A fitted model's guesses

ML-r²SCAN+rVV10 with HSE06 band edges run on Ta(110)/GeO2(0001) (quartz structure) finished: φBn = 0.73 eV
ML-r²SCAN+rVV10 with HSE06 band edges run on Ti(0001) on YAlO3(010) (orthorhombic perovskite structure) finished: φBn = 3.14 eV
ML-r²SCAN+rVV10 with HSE06 band edges run on NiAl(110)/Sb2O3(100) (valentinite type) finished: φBn = 1.14 eV
ML-r²SCAN+rVV10 with HSE06 band edges run on Re(0001)/HfO2(001) (baddeleyite structure) finished: φBn = 1.80 eV
ML-r²SCAN+rVV10 with HSE06 band edges run on Pb(111)/BeAl2O4(100) (olivine type) finished: φBn = 4.86 eV
ML-r²SCAN+rVV10 with HSE06 band edges run on Fe(110)/NaCl(110) (rock salt type) finished: φBn = 2.21 eV
ML-r²SCAN+rVV10 with HSE06 band edges run on Al3Sc(111) on MgO(001) (rock salt structure) finished: φBn = 3.05 eV
ML-r²SCAN+rVV10 with HSE06 band edges run on AgMg(110) on Nb2O5(111) (B-type pentoxide structure) finished: φBn = 0.35 eV